Q: What does ML-r2SCAN+SOC give for LiTlMoO4 (space group Cm, monoclinic)?
A: The r2SCAN-calculated gap including spin-orbit effects is 4.05 eV.

Q: What does ML-r2SCAN+SOC give for CaSr3Br8 (space group R-3m)?
A: The r2SCAN-calculated gap including spin-orbit effects is 4.82 eV.

Q: What does ML-r2SCAN+SOC give for Ba(H2PS2)2 (space group Ccce)?
A: The r2SCAN-calculated gap including spin-orbit effects is 3.21 eV.

Q: What does ML-r2SCAN+SOC give for YHfF7 (space group P21, monoclinic)?
A: The r2SCAN-calculated gap including spin-orbit effects is 7.64 eV.

Task: estimate the ML-r2SCAN+SOC result for Pb8Cr7PoO32 (space group P1).
Answer: r2SCAN-calculated gap including spin-orbit effects 1.49 eV

Task: estimate the ML-r2SCAN+SOC result for C16H18FSr (space group C2, monoclinic).
Answer: r2SCAN-calculated gap including spin-orbit effects 3.48 eV

Q: What does ML-r2SCAN+SOC give for MgGa2GeN4 (space group C2/c, monoclinic)?
A: The r2SCAN-calculated gap including spin-orbit effects is 2.29 eV.

Q: What does ML-r2SCAN+SOC give for TlSrPS4 (space group P21/m)?
A: The r2SCAN-calculated gap including spin-orbit effects is 2.39 eV.

Task: estimate the ML-r2SCAN+SOC result for KPdCl3 (space group C2/m, monoclinic).
Answer: r2SCAN-calculated gap including spin-orbit effects 1.59 eV

Task: estimate the ML-r2SCAN+SOC result for NpBrCl3 (space group C2/m, monoclinic).
Answer: r2SCAN-calculated gap including spin-orbit effects 1.23 eV

Q: What does ML-r2SCAN+SOC give for Ag2SnSe2Te (space group Cmc21, orthorhombic)?
A: The r2SCAN-calculated gap including spin-orbit effects is 0.15 eV.

Task: estimate the ML-r2SCAN+SOC result for barium imide (space group Pnma, orthorhombic).
Answer: r2SCAN-calculated gap including spin-orbit effects 1.83 eV

Task: estimate the ML-r2SCAN+SOC result for Na3GeN3 (space group Cc, monoclinic).
Answer: r2SCAN-calculated gap including spin-orbit effects 1.88 eV

Task: estimate the ML-r2SCAN+SOC result for Cs3Rb3CdBr8 (space group Fm-3m, cubic).
Answer: r2SCAN-calculated gap including spin-orbit effects 3.73 eV

Task: estimate the ML-r2SCAN+SOC result for CsK3Se2 (space group P-4m2, tetragonal).
Answer: r2SCAN-calculated gap including spin-orbit effects 2.40 eV

Q: What does ML-r2SCAN+SOC give for Ag3YTa2O8 (space group P-3m1)?
A: The r2SCAN-calculated gap including spin-orbit effects is 2.68 eV.

Task: estimate the ML-r2SCAN+SOC result for Sc2(CO3)3 (space group R32).
Answer: r2SCAN-calculated gap including spin-orbit effects 4.91 eV

Task: estimate the ML-r2SCAN+SOC result for FrBiPo (space group Immm, orthorhombic).
Answer: r2SCAN-calculated gap including spin-orbit effects 0.10 eV

Task: estimate the ML-r2SCAN+SOC result for Hg2Mo2HO6F3 (space group C2/m).
Answer: r2SCAN-calculated gap including spin-orbit effects 3.01 eV

Task: estimate the ML-r2SCAN+SOC result for Li2ScTlF8 (space group P2, monoclinic).
Answer: r2SCAN-calculated gap including spin-orbit effects 4.25 eV

Q: What does ML-r2SCAN+SOC give for Na6Mn2Pb4O9 (space group P23, cubic)?
A: The r2SCAN-calculated gap including spin-orbit effects is 1.48 eV.

Task: estimate the ML-r2SCAN+SOC result for Tl3SCl (space group P63/mmc, hexagonal).
Answer: r2SCAN-calculated gap including spin-orbit effects 1.09 eV

Task: estimate the ML-r2SCAN+SOC result for CrO2Br2 (space group Cc).
Answer: r2SCAN-calculated gap including spin-orbit effects 1.17 eV

Task: estimate the ML-r2SCAN+SOC result for Ag6HfO5 (space group I4mm).
Answer: r2SCAN-calculated gap including spin-orbit effects 0.44 eV